Output of a DFT surrogate (not calculations):

We ran ML-r²SCAN on MgBi2O6 (space group Fddd, no. 70) and found that its estimated volume deformation potential of the minimum direct band gap is -3.16 eV. When VMoF8 (space group P21, no. 4) is calculated with ML-r2SCAN+U, the estimated volume deformation potential of the minimum direct band gap is 0.22 eV. When ordered CaHf0.75Ti0.25O3 (space group P2, no. 3) is calculated with ML-r²SCAN, the estimated volume deformation potential of the minimum direct band gap is -2.31 eV. We ran ML-r2SCAN+U on LaNiInRuO6 (space group P-1, no. 2) and found that its estimated volume deformation potential of the minimum direct band gap is 0.88 eV. When MgZr2F10 (space group C2/c, no. 15) is calculated with ML-r²SCAN, the estimated volume deformation potential of the minimum direct band gap is -1.57 eV. We ran ML-r²SCAN on K2PdS2 (space group P-3m1, no. 164) and found that its estimated volume deformation potential of the minimum direct band gap is -1.30 eV. When AgAu2O4 (space group I41/a, no. 88) is calculated with ML-r²SCAN, the estimated volume deformation potential of the minimum direct band gap is -0.93 eV. When HgTa4O11 (space group Pmmn, no. 59) is calculated with ML-r²SCAN, the estimated volume deformation potential of the minimum direct band gap is -4.38 eV. When Ba2MnGaS5 (space group Cmc21, no. 36) is calculated with ML-r2SCAN+rVV10, the estimated volume deformation potential of the minimum direct band gap is 0.72 eV. We ran ML-r2SCAN+rVV10 on LaYAsPO8 (space group C2, no. 5) and found that its estimated volume deformation potential of the minimum direct band gap is -4.50 eV. When Nb2VO6 (space group Pbcn) is calculated with ML-r2SCAN+U, the estimated volume deformation potential of the minimum direct band gap is 3.00 eV. When B14H18Br2N2Pd (space group P-1, no. 2) is calculated with ML-r2SCAN+rVV10, the estimated volume deformation potential of the minimum direct band gap is 0.45 eV. When K3BiSe3 (space group P213) is calculated with ML-r2SCAN+rVV10, the estimated volume deformation potential of the minimum direct band gap is 0.29 eV. We ran ML-r2SCAN+rVV10 on MnZnGaHgTe4 (space group I-42m, no. 121) and found that its estimated volume deformation potential of the minimum direct band gap is -1.89 eV. We ran ML-r²SCAN on LiK(NH3)2(BH4)3 (space group P63/m) and found that its estimated volume deformation potential of the minimum direct band gap is -1.52 eV. When NaSbO3 (space group R-3) is calculated with ML-r²SCAN, the estimated volume deformation potential of the minimum direct band gap is -4.02 eV.